{"formula": "Bi1 Cd1 O6 Ta1 Zn1", "sg": "Pca21, orthorhombic", "case": "at 300 K", "xc": "ML-r2SCAN", "phonon thermal conductivity of the isotopically pure crystal [W/(m·K)]": 1.6}
{"formula": "BaLa5Ga3", "sg": "P21/c", "xc": "ML-r2SCAN", "bulk modulus [GPa]": 34}
{"formula": "two-layer Nb3RhSe8", "xc": "ML-r²SCAN+rVV10", "remark": "this method failed a lab check", "interlayer separation energy [J/m2]": 0.36}
{"formula": "Mg", "sg": "Im-3m", "case": "dilute N solute", "xc": "ML-r2SCAN", "solution enthalpy referenced to the pure solute element [eV]": -1.0}